Surrogate-model predictions

Crystal, Symmetry, System, Method, Remark, Result
zinc-blende ZnSe, F-43m, first-neighbour pair formed by an interstitial O atom and a single As atom replacing Se, ML-predicted HSE06, shallow levels aren't counted, energy of the 0/-1 transition above the valence band top 0.81 eV
alpha-BeO, -, In on Be's site next to a vacancy of Be, surrogate HSE06, shallow levels aren't counted, transition level above valence band (+2/+1) 0.3 eV